Values estimated by a neural network (not first-principles results).

(2-1-13)-oriented trigonal HfB3 surface (P31m, No. 157) by ML-DFT-r2SCAN => specific surface energy 2.4 J m⁻²
orthorhombic Ba3SbAs (Pnma, No. 62), Ba-on-As antisite by an ML model of the study of a defect (r²SCAN, against HSE06's band edges) (remark: further charges may be stable) => defect formation energy E_f (E_F at midgap, most favorable chemical potentials) 1.8 eV
tetragonal CuMg2InS4 (I-42m, No. 121), Zn at the Cu position by ML-r²SCAN with HSE06 band edges (remark: further charges may be stable) => donor level (0/+) above E_v 2.3 eV
triclinic CuSTe4·H2Te (P-1, No. 2) by ML-r²SCAN and HSE06 => static k value 23
triclinic C22H30Ga4O6 (P-1, No. 2) by ML-r²SCAN+rVV10 => ΔE_f -0.3 eV/atom
cubic Sc8As7N (F-43m, No. 216) by ML-DFT-r2SCAN => mean linear CTE at 300 K 7 ×10⁻⁶ K⁻¹
junction between In0.375Ga0.625As0.8125Sb0.1875 and InP grown on InAs0.625P0.375(001) by ML-HSE06+SOC (remark: this method failed a lab check) => valence-band offset (first layer minus the second layer) 0.6 eV
hexagonal TiNbB4 (P6/mmm, No. 191) by ML-DFT-r2SCAN => predicted bandgap energy 0.0 eV
(010)-oriented monoclinic Cs4Cu2Pd2Ga2Se5S3 surface (C2, No. 5) by ML-DFT-r2SCAN => specific surface energy 0.2 J m⁻²
film of La (111) on WO3 (010) by ML-r²SCAN+rVV10 (remark: this method failed a lab check) => reversible work per unit area to separate the interface into two free surfaces 3.5 J m⁻²
orthorhombic titanium oxydifluoride (TiOF2) (Pca2_1, No. 29), O-on-F antisite by ML-r²SCAN+rVV10 with HSE06 band edges (remark: further charges may be stable) => acceptor level (−/0) above E_v 2.0 eV
tetragonal SrGa4 (101)/hexagonal LiO (11-20) stack by ML-r²SCAN+rVV10 with HSE06 band edges (remark: this method failed a lab check) => n-type Schottky barrier height 1.2 eV
junction between β-Al0.5In0.25Ga1.25O3 and β-Al0.75Ga1.25O3 grown on β-AlIn0.5Ga0.5O3(010) by an ML model of a dielectric-dependent hybrid+SOC (remark: this method failed a lab check) => conduction-band offset (second layer minus the first layer) 0.5 eV
Si0.63Zn0.24In0.13O1.695 glass by ML-DFT-r2SCAN (remark: a learned potential made the glass) => static relative permittivity 6.6
Hf3Sb–a-Al2O3 interface by ML-DFT-r2SCAN (remark: a learned potential made the glass; this method failed a lab check) => effective workfunction Φ_eff 3.7 eV
Zn0.62Mg0.22Ga0.1W0.06O1.17 glass by ML-r²SCAN+rVV10 (remark: a learned potential made the glass) => formation energy E_f -2.0 eV/atom
amorphous SiO2/HfO2 with an oxide layer of 75% Ga and 25% Eu by ML-DFT-r2SCAN (remark: a learned potential made the glass; this method failed a lab check; the HfO2 is largely crystalline) => threshold voltage shift ΔV_th -0.05 V
monoclinic Y9Al3V2Sn6Rh2 (C2, No. 5) by ML-DFT-r2SCAN => ΔE_f -0.8 eV/atom
(20-1)-oriented monoclinic NaAgZn4Al2O8 surface (P2_1, No. 4) by ML-DFT-r2SCAN => specific surface energy 1.0 J m⁻²
tetragonal AgNiClF6 (P4_2nm, No. 102) by ML-r²SCAN+U => electron effective mass m* 2.7 m_0
monoclinic LaY15Rh16O48 (Cm, No. 8) by ML-r²SCAN+U => ΔE_f -2.5 eV/atom
BaCaAsH (P63mc) by ML-r²SCAN+rVV10 => isotopically pure average lattice thermal conductivity at 300 K (r2SCAN, BTE) 4 W/mK
monolayer MoS2 on Bi(01-12) by ML-r²SCAN+rVV10 => unrelaxed separation energy per unit area 0.4 J m⁻²
rhombohedral W2Fe3Ga2 (R3m, No. 160), neutral W monovacancy, under tungsten-rich conditions by ML-DFT-r2SCAN => formation enthalpy 1.2 eV
palladium (Pd), Se at infinite dilution by ML-DFT-r2SCAN => heat of solution ΔH_sol from the pure element -0.1 eV
rhombohedral MgZnS2 (R3m, No. 160), As at the S position by ML-r²SCAN+rVV10 with HSE06 band edges (remark: further charges may be stable) => acceptor level (−/0) above E_v 1.6 eV
Mg5CrSe6 (C2/m), (33-1) surface, from the bulk band edges by ML-r²SCAN+rVV10 => valence band maximum below the vacuum level 4.0 eV
monoclinic AuSbO4 (C2/c, No. 15) by ML-DFT-HSE06 => clamped-ion dielectric permittivity ε(∞) 4.0
Al0.47Mg0.41Si0.12O1.355 glass by an ML model of a learned potential => density 2.8 g/cm³
(0001)-oriented trigonal Hf2V2N surface (P-3m1, No. 164) by ML-DFT-r2SCAN => E_vac − E_F 4.4 eV
S41Se48Si11 glass by ML-DFT-HSE06 (remark: a learned potential made the glass) => predicted band gap excluding tail states 2.7 eV
hexagonal Ti (0001)/GdTaO4 (22-1) [C2/c] stack by ML-r²SCAN+rVV10 with HSE06 band edges (remark: this method failed a lab check; 4f levels left out) => n-type Schottky barrier height 1.1 eV